Ti10AtSb5 (I422) by ML-r²SCAN => mean sound speed 3.19 km/s
Cu4Te5 (I4/mmm) by ML-r²SCAN => mean sound speed 1.66 km/s
NbPt6In (P4/mmm) by ML-r²SCAN => mean sound speed 2.51 km/s
Nb2Ni9Pd (P4/mmm) by ML-r²SCAN => mean sound speed 3.49 km/s
Sc4AlRu5 (P4/mmm) by ML-r²SCAN => mean sound speed 3.26 km/s
Y6CdTl5 (Cmmm) by ML-r²SCAN => mean sound speed 1.82 km/s
Sr2Rh4FeW3 (P-4m2) by ML-r²SCAN => mean sound speed 2.53 km/s
YHfZr2N4 (P2/m) by ML-r²SCAN => mean sound speed 4.86 km/s
La2CuCrS5 (Cmc21) by ML-r²SCAN => mean sound speed 3.15 km/s
CuSn6 (Pm-3m) by ML-r²SCAN => mean sound speed 1.69 km/s
Nb3Cu2Sb3F36 (R-3) by ML-r²SCAN+rVV10 => mean sound speed 2.16 km/s
C10H12O14Ga2 (P-1) by ML-r²SCAN+rVV10 => mean sound speed 3.00 km/s
TiCo6In (P4/mmm) by ML-r²SCAN => mean sound speed 3.12 km/s
Li2CeAs2 (P-3m1) by ML-r²SCAN => mean sound speed 3.01 km/s
Ta6Ti2Si16AgTe3 (P-6m2) by ML-r²SCAN => mean sound speed 3.35 km/s
SrCdSn (P-62m) by ML-r²SCAN => mean sound speed 2.41 km/s
Y7CoSe5 (Cmc2_1) by ML-r²SCAN => mean sound speed 3.01 km/s
Zn2TcMoO6 (P2_1/c) by ML-r²SCAN+U => mean sound speed 3.99 km/s
Ti4Ni3Cu (P2) by ML-r²SCAN => mean sound speed 2.91 km/s
NbAl5Ti2 (I4/mmm) by ML-r²SCAN => mean sound speed 5.12 km/s
La4NS3Cl3 (P6_3mc) by ML-r²SCAN => mean sound speed 2.39 km/s
Ru2YSn (P4/mmm) by ML-r²SCAN => mean sound speed 3.13 km/s
Be2Ga3Cu5Sn5 (F-43m) by ML-r²SCAN => mean sound speed 2.60 km/s
Al4N3 (C2/m) by ML-r²SCAN => mean sound speed 6.50 km/s